Sr2RhAg (space group Amm2) / ML-DFT (r2SCAN) / density of states at the Fermi energy: 0.255 per eV per atom
CuCoSe4 (space group C2/m) / ML-DFT (r2SCAN) / density of states at the Fermi energy: 0.301 per eV per atom
orthorhombic NbPtCu2 (space group Pnma) / ML-DFT (r2SCAN) / density of states at the Fermi energy: 0.451 per eV per atom
orthorhombic Ti3NbRu4 (space group Pmmm) / ML-DFT (r2SCAN) / density of states at the Fermi energy: 0.377 per eV per atom
orthorhombic MgOs5Zn6 (space group Immm) / ML-DFT (r2SCAN) / density of states at the Fermi energy: 0.459 per eV per atom
tetragonal La2Ag3ZnZr4 (space group P-4m2) / ML-DFT (r2SCAN) / density of states at the Fermi energy: 0.83 per eV per atom
orthorhombic AlLaMg10 (space group Pmmm) / ML-DFT (r2SCAN) / density of states at the Fermi energy: 0.408 per eV per atom
tetragonal ordered RhGa0.5Al0.5 (space group P4/mmm) / ML-DFT (r2SCAN) / density of states at the Fermi energy: 0.254 per eV per atom